Machine-learning estimates, not calculations

* P63/mmc AlTi4N3(0001) on Fm-3m Co(110): surrogate r²SCAN+rVV10 ideal work of separation 5.2 J/m2
* cubic FeNi₃ (100) on a hexagonal Mg (0001) substrate: surrogate r²SCAN+rVV10 ideal work of separation 3 J/m2
* I4/mmm Na4OI2(001) on P21/m TiS3(001): surrogate r²SCAN+rVV10 ideal work of separation 0.3 J/m2
* tetragonal Pa (110) on a tetragonal NiF₂ (101) substrate: surrogate r²SCAN+rVV10 (remark: this method failed a lab check: work of separation) ideal work of separation 1.7 J/m2